The (001) surface of Cs2AgTaS4 (space group Fddd) was studied in ML-r2SCAN, where its surface energy equals 0.1 J/m2.
amorphous Ge13Sb13Te74 was studied in ML-r2SCAN+rVV10 (remark: a learned potential made the glass), where its density equals 5.7 g/cm³.
Bi1 Si1 Te4 (space group P-1) was studied in ML-r2SCAN+rVV10, where its energy of formation equals -0.1 eV/atom.
Within ML-r2SCAN with HSE06 band edges, the point defect Pt_i in As1 Cd2 P3 Si2 (space group C2) (defect formation energy minimized over growth conditions) (remark: further charges may be stable) is found to have a formation energy with Fermi level in mid gap of 2.3 eV.
Within ML-r2SCAN, the (111) surface of Ga1 Ru3 (space group Pm-3m) is found to have an adsorption energy of F by r2SCAN of -0.3 eV.
4H-SiC with an a-Ge0.6Mg0.4O1.6 overlayer was studied in ML-r2SCAN with hybrid band edges (remark: a learned potential made the glass; this method failed a lab check), where its electron barrier equals 0.1 eV.
Within ML-r2SCAN+rVV10, the TiAl(101)–Li2CO3(001) interface (remark: this method failed a lab check) is found to have a work of separation of 0.5 J/m².
Interstitial P in AcP9N12O6 (space group Cc) was studied in ML-HSE06 (remark: further charges may be stable), where its transition level above valence band (+1/0) equals 3.1 eV.
Within ML-r2SCAN, the (101) surface of Al1 Ba1 Bi1 S4 (space group P21/m) is found to have a surface energy of 0.3 J/m2.
Lu2 O4 Se1 Si1 (space group Pbcm) was studied in ML-r2SCAN, where its electronic permittivity equals 4.7.
Within ML-r2SCAN, the (0001) surface of Be1 Cr1 Li1 O8 P2 (space group P3) (from the bulk band edges) is found to have an ionization energy of 7.4 eV.
Bi2 Cu1 O12 Sr2 Zr3 (space group C2) was studied in ML-HSE06, where its predicted band gap equals 3.1 eV.
Fm-3m Pt(100) on Pm-3n Mo3Ga(110), fit 3 was studied in ML-r2SCAN+rVV10 (remark: this method failed a lab check), where its work of separation equals 6.1 J/m².
The (001) surface of Ca7 Ru3 (space group Pnma) was studied in ML-r2SCAN+rVV10, where its surface energy equals 0.7 J/m2.
Within ML-r2SCAN+rVV10 with HSE06 band edges, ML Bi2Se3/Co(10-10) (remark: this method failed a lab check) is found to have an electron barrier of -0.6 eV.
Within ML-r2SCAN with HSE06 band edges, the point defect Pb_Bi in Bi1 O6 Sc1 Sr2 (space group P21/c) (remark: further charges may be stable) is found to have a transition level above valence band (0/-1) of 1.1 eV.
the interface of BaxPb1−xTiO3 (x = 0.5) with PbHfO3, pseudomorphic on PbZr0.25Ge0.75O3(001) was studied in an ML model of a dielectric-dependent hybrid + spin-orbit coupling (remark: this method failed a lab check), where its electron barrier from the first layer into the second equals 0.7 eV.
Within an ML model of a dielectric-dependent hybrid + spin-orbit coupling, the interface of LaxY1−xScO3 (x = 0.5) with BaTiO3, pseudomorphic on KTaO3(001) (remark: this method failed a lab check) is found to have a hole barrier from the first layer into the second of -0.3 eV.
BaScAlTe4 (space group I-4) was studied in ML-r2SCAN, where its electronic permittivity by r2SCAN equals 6.5.
a LaSe contact on c-BN(110) was studied in ML-r2SCAN with HSE06 band edges (remark: this method failed a lab check), where its electron barrier equals 1.8 eV.
Within an ML model of a dielectric-dependent hybrid + spin-orbit coupling, the interface of PbZrO3 with KTaxSb1−xO3 (x = 0.25), pseudomorphic on PbSnO3(001) (remark: this method failed a lab check) is found to have a hole barrier from the first layer into the second of 1.2 eV.
SiTe2 (space group I-42d) was studied in ML-r2SCAN+rVV10 (remark: without LO-TO splitting), where its top optical phonon equals 390 cm-1.
Ba3YScP4 (space group Pbcn) was studied in ML-r2SCAN, where its predicted band gap equals 1.4 eV.
Within an ML model of a dielectric-dependent hybrid + spin-orbit coupling, AgNbO3/LaAl0.5Y0.5O3 on Ba0.5Ca0.5Hf0.5Ti0.5O3(001) (remark: this method failed a lab check) is found to have an electron barrier from the first layer into the second of 3.6 eV.
the interface of SrZrxSn1−xO3 (x = 0.25) with SrHfO3, pseudomorphic on LaScO3(001) was studied in an ML model of a dielectric-dependent hybrid + spin-orbit coupling (remark: this method failed a lab check), where its electron barrier from the first layer into the second equals 1.2 eV.
C16H12BrRh3S (space group P-1) was studied in ML-r2SCAN+rVV10, where its mean electron mass equals 5 m_e.
Ba2 I4 Ir1 Ni1 (space group Amm2) was studied in ML-r2SCAN, where its plasma frequency equals 1.0 eV.
a film of B1 LiF(100) on cubic MgSe(100), coincidence cell 2 was studied in ML-r2SCAN+rVV10 (remark: this method failed a lab check), where its work of separation equals 0.3 J/m².
Cd6 Se12 Si1 Sn2 (space group Cm) was studied in ML-r2SCAN+rVV10, where its hole mass equals 1.0 m_e.
Within ML-r2SCAN+D4, Ca1 Te5 Ti2 (space group P-4m2) is found to have a shear modulus of 14 GPa.
The (130) surface of Ba7 In7 Mg5 Zn4 (space group Imm2) was studied in ML-r2SCAN, where its work function equals 2.9 eV.
Within ML-r2SCAN+rVV10, a film of rhombohedral LaAlO3(10-14) on cubic GeTe(110) (remark: this method failed a lab check) is found to have a work of separation of 0.7 J/m².